Estimated by a model fitted to DFT

When Fm-3m Ir(100) on P63/mmc La(0001) is calculated with ML-predicted r²SCAN+rVV10, the separation work is 4.73 J/m².
We ran ML-predicted r²SCAN+rVV10 on HoTl(110)/BaMoO4(101) (remark: this method failed a lab check: work of separation) and found that its separation work is 1.01 J/m².
We ran ML-predicted r²SCAN+rVV10 on Pm-3m ScRh3(100) on Pbam Ti9Se2(010) and found that its separation work is 3.99 J/m².
When Y4C5(110)/Zr(0001) is calculated with ML-predicted r²SCAN+rVV10, the separation work is 2.94 J/m².
When NdNbO4(010)/InP(110) is calculated with ML-predicted r²SCAN+rVV10, the separation work is 0.5 J/m².
When TaS2(0001)/Ru7B3(10-10) is calculated with ML-predicted r²SCAN+rVV10, the separation work is 2.06 J/m².
We ran ML-predicted r²SCAN+rVV10 on SrAl4O7(100)/rhombohedral InSe(0001) and found that its separation work is 0.31 J/m².
When Co2FeAl(111)/PbTe(111) is calculated with ML-predicted r²SCAN+rVV10 (remark: this method failed a lab check: work of separation), the separation work is 2.2 J/m².